crystalline Mo3W on amorphous Al2O3 was studied in ML-r²SCAN (remark: a learned potential made the glass; this method failed a lab check), where its effective work function (EWF) equals 4.23 eV.

Within ML-r²SCAN, a-HfO<sub>2</sub> with a crystalline Re<sub>3</sub>Ni overlayer, with 7 interfacial O atoms per nm² (remark: a learned potential made the glass; this method failed a lab check) is found to have an effective work function (EWF) of 5.07 eV.